A machine-learned model estimated all of the following values to approximate the stated functional; they are not calculations or measurements. Some random noise has been added.

For W₂B(101) covered first with a sheet density of 8.2e14 S atoms per cm² and then with AgMg(110) (remark: this method has passed no lab check, and failed one on pairs that react), we find the surrogate r²SCAN+rVV10 relaxed adhesion energy (work per area to split the interface, minimized over which surface keeps the impurity) to be 1.51 J m-2.
System: an overlayer of TiAl(101) on BeAl₂O₄(101) with 6.2 atoms of N per square nanometre at the buried interface (remark: this method failed a lab check: a work of adhesion's change between two substrates); functional: surrogate r²SCAN+rVV10; relaxed work of separation: 2.0 J m-2.
The surrogate DFT (r2SCAN) prediction for the separation energy per unit area (after relaxation, impurity kept on the side that minimizes the energy) of β-gallia-type Ga₂O₃(100) coated with Pt(111), with an amount of Si equivalent to 1/2 ML at the boundary (remark: not checked against measurements) is 0.4 J m-2.
If surrogate DFT (r2SCAN) is used for the interface between Ag(111) and Ta-terminated tungsten carbide-type TaN(0001) containing Cl at 9.6 atoms per nm² (remark: not checked against measurements), the resulting relaxed work of separation (impurity left on the energetically preferred surface) is 0.2 J m-2.
In the case of Bi(0001) in contact with Sc₂O₃(110) across an interface containing 2.12 ML of Zr (remark: this method failed a lab check: a work of adhesion's change between two substrates), the separation energy per unit area (after relaxation, impurity kept on the side that minimizes the energy) from surrogate r²SCAN+rVV10 is about 2.0 J m-2.
Evaluating the work of adhesion (energy per area to part the interface into relaxed surfaces, leaving the impurity where the energy is lower) for the Sn(100)/MoO₂(100) stack with Cl at 8.2 atoms per nm² between the layers (remark: this method has passed no lab check, and failed one on pairs that react) with surrogate r²SCAN+rVV10 gives about 1.10 J m-2.
The surrogate r²SCAN+rVV10 data give the separation energy per unit area (after relaxation, impurity kept on the side that minimizes the energy) for W(110) on Sr-terminated SrVO₃(001) with F impurities at 8.0e14 cm⁻² between them (remark: this method has passed no lab check, and failed one on pairs that react) as about 1.5 J m-2.
If you need the work of separation after relaxation for the Al(001)/LiF(001) stack with S at an areal density of 12.7 nm^-2 between the layers (remark: not checked against measurements), surrogate DFT (r2SCAN) gives 0.1 J m-2.
Note that the surrogate r²SCAN+rVV10 relaxed work of separation for Sn(100) in contact with LaOBr(001) across an interface containing 3.9 N atoms per square nanometre (remark: this method failed a lab check: a work of adhesion's change between two substrates) is 0.4 J m-2.
For the Cu(111)/corundum-type In₂O₃(0001) boundary decorated with 5.1e14 atoms/cm² of Cr (remark: not checked against measurements), the separation energy per unit area (after relaxation, impurity kept on the side that minimizes the energy) expected from surrogate DFT (r2SCAN) is 1.7 J m-2.
Surrogate DFT (r2SCAN) | Ru(0001) on Pd-terminated PdCoO₂(0001) with S at an areal density of 6.3 nm^-2 trapped beneath the film (remark: not checked against measurements) | interfacial work of separation (both surfaces relaxed, impurity retained by the one that binds it more strongly) | 2.3 J m-2
Note on the Rh(111)-on-LaPO₄(010) interface carrying 8.1 atoms/nm² of Mn (remark: not checked against measurements): separation energy per unit area (after relaxation, impurity kept on the side that minimizes the energy) with surrogate DFT (r2SCAN) is 0.4 J m-2.
If you need the impurity-modified work of separation for Tl(0001) on CoSi(001) with 1.1e15 atoms/cm² of Zr where the two meet (remark: not checked against measurements), surrogate DFT (r2SCAN) gives 1.59 J m-2.
The value we adopt for the surrogate r²SCAN+rVV10 relaxed work of separation of Bi(0001)/Mo-terminated MoB₂(0001) with Al at a coverage of 2.43 ML between film and substrate (remark: this method has passed no lab check, and failed one on pairs that react) is 1.3 J m-2.
Next is the Au(001)-on-Hf-terminated SrHfO₃(101) interface carrying an amount of O equivalent to 1/2 ML (remark: not checked against measurements), where surrogate DFT (r2SCAN) puts the work of separation (relaxed, with the impurity staying on whichever surface gives the lower energy) at 1.0 J m-2.
We consider the Au(111)/Ta-terminated Ta₂N(101̄1) interface after the addition of 5.6e14 S atoms per square centimetre (remark: not checked against measurements), for which the surrogate DFT (r2SCAN) interfacial work of separation (both surfaces relaxed, impurity retained by the one that binds it more strongly) is 0.3 J m-2.
